Approximate values: calculated results with some random noise added.

Within the approximate r2SCAN meta-GGA approximation, the upper bound on the migration barrier (in all three dimensions) for Pd interstitial migration in OSn (P4/nmm, No. 129, tetragonal, charge state 0) takes the value about 2.34 eV.
The approximate r2SCAN meta-GGA data give the upper bound on the migration barrier (in all three dimensions) for Hf interstitial migration in OZn (P63mc, No. 186, wurtzite, charge state +4) as 2.20 eV.
What does approximate r2SCAN meta-GGA give for the upper bound on the migration barrier (in all three dimensions) of Si interstitial migration in Se2W (P63/mmc, No. 194, bulk 2H, charge state 0)? 1.73 eV.
Method: approximate r2SCAN meta-GGA; property: upper bound on the migration barrier (within the (1 0 0) plane); structure: As migration by the interstitial mechanism in Ga2O3 (C2/m, β-phase, charge +3); value: 1.71 eV.
Approximate r2SCAN meta-GGA | Au interstitial migration in HfO2 (P21/c, No. 14, monoclinic, charge state -1) (remark: The r2SCAN search in 96 sites also met a path whose top is at only about 1.6 eV) | upper bound on the migration barrier (in all three dimensions) | 3.43 eV
Density functional theory with approximate r2SCAN meta-GGA puts the upper bound on the migration barrier (in all three dimensions) for V_Zn-mediated Ti_Zn diffusion in OZn (P63mc, No. 186, wurtzite, charge state 0) at about 1.88 eV.
In approximate r2SCAN meta-GGA, the upper bound on the migration barrier (in all three dimensions) associated with Na interstitial migration in O2Ti (P42/mnm, No. 136, rutile, charge state +1) is about 0.9 eV.
The predicted upper bound on the migration barrier (in all three dimensions) for V_Al-mediated Si_Al diffusion in Al2O3 (R-3c, No. 167, corundum, charge state -2), using approximate r2SCAN meta-GGA, is 2.74 eV.
